| compound | symmetry | case | functional | remark | result |
|---|---|---|---|---|---|
| Sr2ZrTe4 | Pnma | - | ML-HSE06 | - | predicted bandgap 2.0 eV |
| lithium nickel vanadate (LiNiVO4) | P2/c | - | ML-HSE06 | - | predicted bandgap 3.6 eV |
| warwickite MgScO(BO3) | - | interstitial Mg (Mg_i) diffusion, ion charge: 2, path: the easiest | ML-r²SCAN on a learned potential's paths | - | diffusion energy barrier 0.6 eV |
| melt-quenched amorphous (Al0.71Ga0.29)2O3 | - | - | ML-r2SCAN | a learned potential made the glass | predicted electronic gap counting tail states 3.7 eV |
| SiO2/HfO2 (amorphous, oxide dipole layer with Sr/W = 50/50) | - | - | ML-r2SCAN | a learned potential made the glass; this method failed a lab check; the HfO2 is largely crystalline | V_t shift -0.66 V |
| amorphous Sr59La22Si11Ta8 oxide | - | - | ML-r2SCAN | a learned potential made the glass | predicted electronic gap counting tail states 3.6 eV |
| amorphous HfZrO4 on 4H-SiC | - | - | ML-r²SCAN with hybrid band edges | a learned potential made the glass; this method failed a lab check | ΔE_c (HfZrO4 minus 4H-SiC) 0.6 eV |
| Bi4Zr3O12 | Aea2 | - | ML-HSE06 | - | clamped-ion dielectric permittivity ε(∞) 5.2 |
| Be6SiO8 | Pmn21 | Si_Be | ML-DD-RSH-CAM | further charges may be stable | (0/+) donor level above the valence band 6.9 eV |
| a-SiO2/a-HfO2 (U oxide layer, 3.6×10¹⁴ cations cm⁻²) | - | - | ML-r2SCAN | a learned potential made the glass; this method failed a lab check; the HfO2 is largely crystalline | V_t shift -0.26 V |
| K(110)–ZnGa2O4(001) interface | - | - | ML-r²SCAN+rVV10 | this method failed a lab check | ideal work of separation (W_sep) 0.9 J/m2 |
| TaCrRe2 | P4/mmm | - | ML-r2SCAN | - | bulk modulus 305 GPa |